Machine-learning estimates, not calculations

Compound & Functional & Remark & Work of separation [J/m²] \\
\hline
rhombohedral Ca2AsI(10-14) covered by cubic PbTe(100) & ML-r2SCAN+rVV10 & - & 0.87 \\
orthorhombic BaSiO3(001) covered by hexagonal Pd2Si(11-21) & ML-r2SCAN+rVV10 & this method failed a lab check: work of separation & 1.15 \\